Machine-learning estimates, not calculations

1. cubic Pd (111)/cubic Li2Se (111) junction: estimated r²SCAN+rVV10 (remark: this method failed a lab check: work of separation) work of separation 1.1 J/m²
2. cubic CdF2 (111)/cubic K2O (111) junction: estimated r²SCAN+rVV10 work of separation 0.5 J/m²
3. Pbcn V2C(010) on I4/mcm Hf2Si(211): estimated r²SCAN+rVV10 work of separation 4.3 J/m²
4. tetragonal YB4 (001)/orthorhombic MgSiN2 (010) junction: estimated r²SCAN+rVV10 (remark: this method failed a lab check: work of separation) work of separation 2.7 J/m²
5. P63/mmc Dy(0001) on C2/m TaSb2(20-1): estimated r²SCAN+rVV10 work of separation 2.5 J/m²
6. tetragonal CsN3 (100)/hexagonal ZnS (10-10) [4H polytype] junction: estimated r²SCAN+rVV10 work of separation 0.5 J/m²
7. P-43m Cu3NbSe4(100) on I-42m Cu2ZnGeSe4(001): estimated r²SCAN+rVV10 work of separation 1 J/m²
8. rhombohedral PtTe (0001)/monoclinic CuAl (10-1) junction: estimated r²SCAN+rVV10 work of separation 1 J/m²
9. cubic LaSb (100)/rhombohedral MgCN2 (01-12) junction: estimated r²SCAN+rVV10 (remark: this method failed a lab check: work of separation) work of separation 0.5 J/m²
10. tetragonal Zr5Te4 (100)/cubic Cu3TaS4 (110) junction: estimated r²SCAN+rVV10 (remark: this method failed a lab check: work of separation) work of separation 0.7 J/m²
11. cubic ScNi2 (110)/rhombohedral KErTe2 (10-14) junction: estimated r²SCAN+rVV10 (remark: this method failed a lab check: work of separation) work of separation 1.5 J/m²
12. hexagonal Pt2B (0001)/orthorhombic Ag2BaSnSe4 (001) junction: estimated r²SCAN+rVV10 (remark: this method failed a lab check: work of separation) work of separation 1.2 J/m²
13. rhombohedral CsICl2 (11-20)/InSe (0001) (P63/mmc) junction: estimated r²SCAN+rVV10 work of separation 0.2 J/m²
14. rhombohedral Fe2O3 (0001)/rhombohedral Bi2Te2S (0001) junction: estimated r²SCAN+rVV10 work of separation 0.5 J/m²
15. TiSi2 (001) (Fddd)/cubic Li2Se (111) junction: estimated r²SCAN+rVV10 (remark: this method failed a lab check: work of separation) work of separation 0.6 J/m²
16. P-3m1 MgBe2N2(0001) on Fm-3m BaF2(111): estimated r²SCAN+rVV10 work of separation 0.5 J/m²
17. Al (111)/CaWO4 (001) (scheelite type): estimated r²SCAN+rVV10 (remark: this method failed a lab check: a work of adhesion's change between two substrates) work of separation 0.5 J/m²
18. hexagonal TaS2 (0001)/tetragonal Ta2Ni (110) junction: estimated r²SCAN+rVV10 work of separation 3.1 J/m²
19. orthorhombic NiSb2 (101)/cubic Na2Se (110) junction: estimated r²SCAN+rVV10 (remark: this method failed a lab check: work of separation) work of separation 0.5 J/m²
20. tetragonal NbGa3 (101)/tetragonal RbN3 (100) junction: estimated r²SCAN+rVV10 (remark: this method failed a lab check: work of separation) work of separation 0.8 J/m²
21. cubic MgCu2 (110)/orthorhombic HfSi2 (010) junction: estimated r²SCAN+rVV10 work of separation 3.4 J/m²
22. hexagonal ThIr5 (11-21)/monoclinic Ni3Sn4 (20-1) junction: estimated r²SCAN+rVV10 work of separation 3.4 J/m²
23. hexagonal NbSi2 (10-10)/orthorhombic WTe2 (001) junction: estimated r²SCAN+rVV10 work of separation 1.2 J/m²
24. cubic ZrOS (110)/monoclinic Gd3BiO3 (100) junction: estimated r²SCAN+rVV10 work of separation 1.6 J/m²